Neural-network predictions (not calculations).

According to ML-HSE06 hybrid DFT, BaSn(AsO4)2 (space group C2/m, No. 12) has an ε_inf of 2.9.

According to ML-r2SCAN+D3, non-crystalline Se-Sb-Ge-As (24 at.% Sb, 18 at.% Ge and 16 at.% As, balance Se) (remark: a learned potential made the glass) has a formation energy E_f of -0.1 eV atom⁻¹.

At the ML-r2SCAN meta-GGA level, crystalline Ti3Pt on amorphous ZrO2 with 4.5 O/nm² between them (remark: a learned potential made the glass; this method failed a lab check) shows an effective work function of 3.7 eV.

According to an ML model of a dielectric-dependent hybrid+SOC, the junction between KNb0.5Ta0.5O3 and Pb0.5Sr0.5ZrO3, pseudomorphic on KTa0.5Sb0.5O3(001) (remark: this method failed a lab check) has an electron barrier from KTa0.5Nb0.5O3 into Sr0.5Pb0.5ZrO3 of 1.8 eV.